Machine-learning estimates, not calculations

With ML-HSE06, we obtain for Ru_Si with a neighbouring V_Si, q = +4 in SiC in P63mc (4H) a long-range migration barrier of 5.57 eV.